{"compound": "Rh-Be-Al compound Rh4Be3Al", "space_group": "Im-3m", "method": "ML-DFT (r2SCAN)", "Drude plasma frequency [eV]": 6.9}
{"compound": "SrHfO3/BiSc0.75Ga0.25O3, coherently strained to (001)-oriented KNbO3", "method": "an ML model of a dielectric-dependent hybrid + spin-orbit coupling", "remark": "this method failed a lab check", "hole barrier from SrHfO3 into BiGa0.25Sc0.75O3 [eV]": -1.4}
{"compound": "LiCl (100) [Fm-3m] on top of MgAl2O4 (100) [Fd-3m]", "method": "ML-r2SCAN+rVV10 with HSE06 band edges", "hole barrier from LiCl into MgAl2O4 [eV]": 0.5}
{"compound": "Sc-La-Ni compound Sc2LaNi2", "space_group": "R-3", "method": "ML-DFT (r2SCAN)", "bulk modulus B [GPa]": 69}